| Compound | Space group | System | Theory | Result |
|---|---|---|---|---|
| Li2CdSiTe4 | I-4 | - | ML-G0W0 with spin-orbit coupling | predicted E$_{gap}$ 2.85 eV |
| monolayer MoSSe (S side down)/VSe$_{2}$ interface | - | - | ML-r2SCAN+rVV10 | ideal work of separation (unrelaxed) 0.31 J/m^2 |
| Nb7B2 | Pmmm | (013) surface | ML-DFT-r2SCAN | WF 4.06 eV |
| Pa$_{8}$CoGe$_{8}$Ru$_{7}$(001) | Pnma | - | ML-DFT-r2SCAN | WF 3.63 eV |